A fitted model's guesses for real and hypothetical materials:

| Formula | Method | Remark | Effective gate work function φ_m,eff [eV] |
|---|---|---|---|
| crystalline W3Ir/Al2O3 stack, with 4.5 O/nm² at the interface | ML-r2SCAN | a learned potential made the glass; this method failed a lab check | 4.8 |
| crystalline TaMoN2 on amorphous Al2O3 with 7 O/nm² between them | ML-r2SCAN | a learned potential made the glass; this method failed a lab check | 5.6 |
| crystalline Pd/HfO2 stack, with 4.5 O/nm² at the interface | ML-r2SCAN | a learned potential made the glass; this method failed a lab check | 6.1 |
| Tc3Ti/ZrO2 stack, with 2 O/nm² at the interface | ML-r2SCAN | a learned potential made the glass; this method failed a lab check | 4.1 |